Surrogate-model predictions

1. α-Al2O3, diffusing W interstitials in charge state +1: ML-estimated HSE06 migration enthalpy 2.82 eV
2. BAs (space group F-43m), Ti_B with a neighbouring V_B [+1], zinc-blende: surrogate HSE06 energy barrier for diffusion (excluding formation) 4.19 eV
3. HfZrO4 (space group Pc), substitutional scandium on the hafnium sublattice next to an yttrium atom occupying a zirconium site, an ordered alloy: ML-HSE06 stabilization energy of the pair in Sc_Hf(0) + Y_Zr(0) → Sc_Hf–Y_Zr(0) 0.87 eV
4. silicon, Ni_i-O_i pair: estimated HSE06 binding energy (positive if they attract) (Ni_i(0) + O_i(0) → Ni_i–O_i(0)) 0.36 eV
5. anatase TiO2, P_Ti-Y_Ti pair: ML-predicted HSE06 binding energy at E_F = the host's own trapped hole's level 0.04 eV
6. cubic Y2O3 (space group Ia-3), one Zn atom in place of a host Y atom paired with the Si_Y substitutional defect at nearest-neighbour distance: ML-predicted HSE06 binding energy (positive if they attract) (Si_Y(+1) + Zn_Y(0) → Si_Y–Zn_Y(+1)) 0.95 eV
7. zinc-blende GaAs, Br on As's site next to Sn on Ga's site: ML-HSE06 (remark: shallow levels aren't counted) +1/-1 level relative to the VBM 1.32 eV
8. zinc-blende SiGe (space group F-43m), Mg on Ge's site next to P on Si's site, an ordered alloy: ML-predicted HSE06 charge-conserving binding energy for Mg_Ge(0) + P_Si(+1) → Mg_Ge–P_Si(+1) 0.88 eV
9. zinc-blende InP, Ge_In-W_In pair: ML-predicted HSE06 binding energy (positive if they attract) (Ge_In(+1) + W_In(0) + e⁻ → Ge_In–W_In(0)) 0.02 eV
10. β-Si3N4, Y on Si's site next to interstitial Mn: ML-HSE06 binding energy for Y_Si(-1) + Mn_i(-1) → Y_Si–Mn_i(-2) -0.04 eV
11. MgO (space group Fm-3m), one Na atom in place of a host Mg atom with Ni at a site normally held by Mg as its nearest neighbour: ML-HSE06 binding energy in the neutral charge state 1.61 eV
12. rutile GeO2, complex of Na at a Ge site and Y on the Ge site: ML-HSE06 binding energy (positive if they attract) (Na_Ge(+1) + Y_Ge(+1) → Na_Ge–Y_Ge(+2)) 1.39 eV
13. wurtzite AlN (space group P63mc), Ta_Al-Y_Al complex: ML-predicted HSE06 (remark: shallow levels aren't counted) ε(+2/+1) above the valence band maximum 3.44 eV
14. hexagonal GaN, Mo_Ga-N_i complex: ML-HSE06 binding energy for Mo_Ga(+2) + N_i(+1) → Mo_Ga–N_i(+3) -0.39 eV
15. monoclinic ZrO2, Al_Zr-Ga_O pair: ML-predicted HSE06 (remark: shallow levels aren't counted) ε(0/-1) − E_V 3.46 eV
16. β-Ga2O3, Ga_i interstitial beside Lu replacing a Ga atom: estimated HSE06 binding energy (attraction positive) for Lu_Ga(0) + Ga_i(+1) → Lu_Ga–Ga_i(+1) 0.23 eV
17. 4H-SiC (space group P63mc), Li occupying one Si site and the Mg-on-C substitution on neighbouring sites: ML-estimated HSE06 (remark: shallow levels aren't counted) ε(+3/+2) measured down from the conduction band edge 3.01 eV
18. ZnSe (space group F-43m), migration of interstitial Ta, zinc-blende, charge +4: estimated r2SCAN kinetic barrier to long-range diffusion 1.67 eV
19. zinc-blende ZnS, Sn_Zn-Zr_Zn pair: ML-estimated HSE06 reaction energy gain for Sn_Zn(0) + Zr_Zn(0) → Sn_Zn–Zr_Zn(0) 0.55 eV
20. polar orthorhombic HfO2, N interstitial beside an As_Hf substitution: ML-predicted HSE06 (remark: shallow levels aren't counted) ε(-2/-4) referenced to the valence band edge 5.06 eV
21. cubic diamond (C), complex of Cd at a site normally held by C and one Be atom in place of a host C atom at nearest-neighbour separation: ML-estimated HSE06 (remark: shallow levels aren't counted) transition level above valence band (+2/+1) 0.03 eV
22. wurtzite ZnO (space group P63mc), Na substituting for Zn and one Mn atom in place of a host Zn atom on neighbouring sites: surrogate HSE06 fixed-charge binding energy (q = -1) 0.07 eV
23. bulk 2H-WS2, F replacing a S atom next to an extra, interstitial F atom: ML-predicted HSE06 energy released by the reaction F_S(+1) + F_i(-1) → F_S–F_i(0) 1.37 eV
24. zinc-blende GaP, N_i interstitial next to a nickel atom at an interstitial site: ML-HSE06 binding energy for all-neutral constituents 0.71 eV